Cu (Fm-3m), dilute Y solute
functional: ML-DFT (r2SCAN)
enthalpy of dissolution of the solute from its elemental form: 1.07 eV

Ru (P63/mmc), dilute Ge solute
functional: ML-DFT (r2SCAN)
enthalpy of dissolution of the solute from its elemental form: 0.22 eV

Al (aluminium) (P6$_3$/mmc), dilute limit of Cu doping
functional: ML-DFT (r2SCAN)
enthalpy of dissolution of the solute from its elemental form: -0.01 eV

Co (Fm-3m), dilute Ta solute
functional: ML-DFT (r2SCAN)
enthalpy of dissolution of the solute from its elemental form: -0.28 eV

Ir (iridium) (Fm$\bar{3}$m), dilute limit of Cr doping
functional: ML-DFT (r2SCAN)
enthalpy of dissolution of the solute from its elemental form: -0.88 eV

fcc platinum, dilute limit of Sc doping
functional: ML-DFT (r2SCAN)
enthalpy of dissolution of the solute from its elemental form: -4.37 eV

Ta (elemental tantalum) (Im$\bar{3}$m), dilute limit of Au doping
functional: ML-DFT (r2SCAN)
enthalpy of dissolution of the solute from its elemental form: -0.37 eV

Sc (scandium) (P6$_3$/mmc), dilute limit of Se doping
functional: ML-DFT (r2SCAN)
enthalpy of dissolution of the solute from its elemental form: -2.01 eV

In (indium metal) (P6$_3$/mmc), dilute limit of Al doping
functional: ML-DFT (r2SCAN)
enthalpy of dissolution of the solute from its elemental form: 0.54 eV

Zr (zirconium) (P6$_3$/mmc), dilute limit of Pd doping
functional: ML-DFT (r2SCAN)
enthalpy of dissolution of the solute from its elemental form: -0.47 eV

Sr (strontium) (R$\bar{3}$m), dilute limit of Zr doping
functional: ML-r2SCAN+rVV10
enthalpy of dissolution of the solute from its elemental form: 1.35 eV

Ag (metallic silver) (Fm$\bar{3}$m), dilute limit of Mg doping
functional: ML-DFT (r2SCAN)
enthalpy of dissolution of the solute from its elemental form: -0.55 eV

Cr (elemental chromium) (P6$_3$/mmc), dilute limit of Pt doping
functional: ML-DFT (r2SCAN)
enthalpy of dissolution of the solute from its elemental form: -0.53 eV

Ca (Im-3m), dilute Rh solute
functional: ML-DFT (r2SCAN)
enthalpy of dissolution of the solute from its elemental form: -0.28 eV

Cd (Fm-3m), dilute Ag solute
functional: ML-DFT (r2SCAN)
enthalpy of dissolution of the solute from its elemental form: 0.18 eV

Ga (elemental gallium) (Fm$\bar{3}$m), dilute limit of Mn doping
functional: ML-DFT (r2SCAN)
enthalpy of dissolution of the solute from its elemental form: -0.29 eV

Sb (R-3m), dilute Zr solute
functional: ML-r2SCAN+rVV10
enthalpy of dissolution of the solute from its elemental form: 0.27 eV

Bi (R-3m), dilute Mg solute
functional: ML-r2SCAN+rVV10
enthalpy of dissolution of the solute from its elemental form: 0.38 eV